Ca5CoBe2 (space group Pbam) was studied in ML-r2SCAN meta-GGA, where its interband ε2 (1.25 eV) equals 21.8. Ca2Ni12Si7 (space group P-6) was studied in ML-r2SCAN meta-GGA, where its interband ε2 (1.25 eV) equals 29.3. Within ML-r2SCAN meta-GGA, BaCu2Si (space group Pmmn) is found to have an interband ε2 (1.25 eV) of 20.4. Ti3TaN (space group P2_12_12) was studied in ML-r2SCAN meta-GGA, where its interband ε2 (1.25 eV) equals 33.5. MnPt2Te6 (space group C2/m) was studied in ML-r²SCAN+rVV10, where its interband ε2 (1.25 eV) equals 21.3. Sr2Al3Sn3 (space group Pmmm) was studied in ML-r2SCAN meta-GGA, where its interband ε2 (1.25 eV) equals 37.5. Within ML-r2SCAN meta-GGA, Y2AlIr2 (space group Immm) is found to have an interband ε2 (1.25 eV) of 23.4. MgHfAl3 (space group Cmcm) was studied in ML-r2SCAN meta-GGA, where its interband ε2 (1.25 eV) equals 36.9. CuMo2Rh9 (space group P4/mmm) was studied in ML-r2SCAN meta-GGA, where its interband ε2 (1.25 eV) equals 75. MoCo (space group Pnma) was studied in ML-r2SCAN meta-GGA, where its interband ε2 (1.25 eV) equals 51.3. Ca2NbN2 (space group P-3m1) was studied in ML-r²SCAN+rVV10, where its interband ε2 (1.25 eV) equals 9.9. Within ML-r2SCAN meta-GGA, Y2InB (space group P6_3/mmc) is found to have an interband ε2 (1.25 eV) of 20.4.